A fitted model's guesses (not first-principles results)

## AgAlGe (R-3c, #167)
ML-r2SCAN results
abs. cross section per particle volume (small sphere in water, 400–700 nm): 8.21 μm²/μm³

## V3Ir4Mn2 (C2/m)
ML-r2SCAN results
abs. cross section per particle volume (small sphere in water, 400–700 nm): 7.44 μm²/μm³

## Sr3YMg3IrRh4 (Cmmm)
ML-r2SCAN results
abs. cross section per particle volume (small sphere in water, 400–700 nm): 20.7 μm²/μm³

## La2In3Al2 (C2/m, #12)
ML-r2SCAN results
abs. cross section per particle volume (small sphere in water, 400–700 nm): 13.9 μm²/μm³

## Pt2GeAs (Pmn2_1, #31)
ML-r2SCAN results
abs. cross section per particle volume (small sphere in water, 400–700 nm): 12.2 μm²/μm³

## AgZn2 (C2/c)
ML-r2SCAN results
abs. cross section per particle volume (small sphere in water, 400–700 nm): 11.6 μm²/μm³

## Sr3In8Ge3 (Immm)
ML-r2SCAN results
abs. cross section per particle volume (small sphere in water, 400–700 nm): 11.9 μm²/μm³

## Ni2NbN (P4/mmm, #123)
ML-r2SCAN results
abs. cross section per particle volume (small sphere in water, 400–700 nm): 12.5 μm²/μm³

## Hf6AlGeIr4 (Amm2, #38)
ML-r2SCAN results
abs. cross section per particle volume (small sphere in water, 400–700 nm): 13.1 μm²/μm³

## SrRuN (P4_2/mmc, #131)
ML-r2SCAN results
abs. cross section per particle volume (small sphere in water, 400–700 nm): 27.6 μm²/μm³

## LaCoZn4 (Pmma)
ML-r2SCAN results
abs. cross section per particle volume (small sphere in water, 400–700 nm): 14.3 μm²/μm³

## Ca5YTe6 (C2/m)
ML-r2SCAN+rVV10 results
abs. cross section per particle volume (small sphere in water, 400–700 nm): 1.68 μm²/μm³

## Cd2AgPb (F-43m)
ML-r2SCAN results
abs. cross section per particle volume (small sphere in water, 400–700 nm): 9.5 μm²/μm³

## MnPd6Sb (Cmmm)
ML-r2SCAN results
abs. cross section per particle volume (small sphere in water, 400–700 nm): 15.2 μm²/μm³

## Ca16ZnGe3Pt2 (I4/mmm)
ML-r2SCAN results
abs. cross section per particle volume (small sphere in water, 400–700 nm): 28.6 μm²/μm³

## TaRh4Zn2Mg (P4/mmm, #123)
ML-r2SCAN results
abs. cross section per particle volume (small sphere in water, 400–700 nm): 11.1 μm²/μm³